ML estimates for possibly hypothetical materials (not simulated directly):

compound & space group & theory & formation energy [eV/atom] \\
\hline
Ni5Sc3Sb3Te2Se6 & Cmc2_1, no. 36 & ML-r2SCAN meta-GGA & -0.82 \\